Machine-learning estimates, not calculations

Pm-3m MgAu(100) on Cmcm Fe3Al2Si4(021)
functional: surrogate r2SCAN+rVV10
work of separation: 2.41 J/m2

A15 W(111)/LuVO4(100) junction
functional: surrogate r2SCAN+rVV10
remark: this method failed a lab check: work of separation
work of separation: 2.04 J/m2

Pna21 ZnSiN2(010) on F-43m ZnS(110)
functional: surrogate r2SCAN+rVV10
work of separation: 1.04 J/m2

CoPt(001)/Cu3Al(001) junction
functional: surrogate r2SCAN+rVV10
work of separation: 3.97 J/m2

Hf2Ge(101)/BaCu2S2(100) junction
functional: surrogate r2SCAN+rVV10
remark: this method failed a lab check: work of separation
work of separation: 2.82 J/m2

MgPd(110)/LaZn(111) junction
functional: surrogate r2SCAN+rVV10
work of separation: 2.13 J/m2

Hf3AlN(021)/NiB(010) junction
functional: surrogate r2SCAN+rVV10
work of separation: 4.14 J/m2

P-31m PbSb2O6(10-12) on Pm-3m SrMnO3(100)
functional: surrogate r2SCAN+rVV10
work of separation: 1.76 J/m2

Na(110)/PbSe(110) junction
functional: surrogate r2SCAN+rVV10
remark: this method failed a lab check: work of separation
work of separation: 0.67 J/m2

PtSb(10-10)/LaInO3(100) junction
functional: surrogate r2SCAN+rVV10
remark: this method failed a lab check: work of separation
work of separation: 0.76 J/m2

Nb4AlC3(0001)/CaCd2Sb2(10-11) junction
functional: surrogate r2SCAN+rVV10
remark: this method failed a lab check: work of separation
work of separation: 2.19 J/m2

P-3m1 Co2AlSi2(01-11) on I4/m Hf5Te4(110)
functional: surrogate r2SCAN+rVV10
work of separation: 1.45 J/m2

Na(111)/Li(111) junction
functional: surrogate r2SCAN+rVV10
work of separation: 0.68 J/m2

Pm-3m SmRh(110) on Fm-3m VN(100)
functional: surrogate r2SCAN+rVV10
work of separation: 2.46 J/m2

TiS3(001)/CaWO4(001) junction
functional: surrogate r2SCAN+rVV10
work of separation: 0.25 J/m2

Fd-3m LuRh2(110) on Fd-3m Bi2Ir2O7(110)
functional: surrogate r2SCAN+rVV10
work of separation: 3.91 J/m2